Wherever a method is named below, the value is a machine-learned estimate of what it would give, not a calculation or measurement. Some random noise has been added.

For a film of CuPd(110) on Mo2N(001) (anti-anatase type) with a sheet density of 8.3e14 F atoms per cm² at the interface (remark: this method has passed no lab check, and failed one on pairs that react), the ML-r2SCAN+rVV10 relaxed interfacial work of separation is 1.3 J/m².
Note on the Co interstitial held at a complex of one vacancy and three B on adjoining lattice sites in Si (elemental silicon) (remark: all defects neutral): stepwise interstitial binding energy with ML-HSE06 is 2.66 eV.
For a layer of Rh(001) on a substrate of CaTiO3(100) (orthorhombic perovskite type) with Mg at an areal density of 13.5 nm^-2 sandwiched between them (remark: this method failed a lab check: a work of adhesion's change between two substrates), ML-r2SCAN+rVV10 gives the relaxed work of separation (cost per unit area of detaching the film, with the impurity on the more favourable face) as about 1.64 J/m².
In ML-r²SCAN, the segregation energy (best interface site versus semiconductor bulk, negative values favour pile-up) associated with the Ru interstitial at the Ge(001) face beneath a layer of Bi (remark: an idealized interface) is about -0.7 eV.
The ML-HSE06 binding energy of the complex (positive = bound) for neutral defects for Br on O's site next to P on Zn's site in wurtzite ZnO (P63mc) is about -0.94 eV.
